Surrogate-model predictions

Crystal	System	Theory	Result
α-quartz SiO₂	Zr substituting for Si adjacent to Sb substituting for Si	estimated HSE	pairing energy (E_F at the VBM, isolated defects minus complex) 0.08 eV
zinc-blende ZnS	Ge substituting for Zn adjacent to Al substituting for Zn	estimated HSE	pairing energy (E_F at midgap, isolated defects minus complex) 0.03 eV